Surrogate-model predictions

formula, space group, case, theory, remark, charge-state transition level (-/+) under the CBM [eV]
monoclinic HfO2, P21/c, P on Hf's site next to Si on Hf's site, ML-estimated HSE, shallow levels aren't counted, 1.59